R-3m Ti8C5(0001) on P63/mmc WS2(0001); ML-r²SCAN+rVV10 (remark: this method failed a lab check); work of separation W_sep: 2.20 J/m2
AuZn(110) deposited on Rb2PtC2(10-10); ML-r²SCAN+rVV10 (remark: this method failed a lab check); work of separation W_sep: 0.52 J/m2
Nd(0001) deposited on InGaP2(112) [zincblende (110)], fit 2; ML-r²SCAN+rVV10 (remark: this method failed a lab check); work of separation W_sep: 2.35 J/m2
PbBrF(001) deposited on YInO3(10-10); ML-r²SCAN+rVV10 (remark: this method failed a lab check); work of separation W_sep: 0.55 J/m2
Fd-3m Ge(100) on I41/amd YPO4(100); ML-r²SCAN+rVV10 (remark: this method failed a lab check); work of separation W_sep: 0.68 J/m2
PtTe(0001) deposited on cubic CdS(100); ML-r²SCAN+rVV10 (remark: this method failed a lab check); work of separation W_sep: 0.44 J/m2
AgAlTe2(101) deposited on TiO2(112) (I41/amd), fit 2; ML-r²SCAN+rVV10 (remark: this method failed a lab check); work of separation W_sep: 0.56 J/m2
I4/mmm Tb2O2Te(103) on I41/amd HfSiO4(101); ML-r²SCAN+rVV10 (remark: this method failed a lab check); work of separation W_sep: 1.60 J/m2